* GaSb0.6875As0.3125/In0.625Al0.375As0.75Sb0.25 heterostructure (substrate: GaAs0.375Sb0.625(001)): ML-HSE06 + SOC (remark: this method failed a lab check) hole barrier from the first layer into the second 0.36 eV
* GaP0.0625As0.9375/Sn0.03125Ge0.96875 heterostructure (substrate: InP(001)): ML-HSE06 + SOC (remark: this method failed a lab check) hole barrier from the first layer into the second -0.50 eV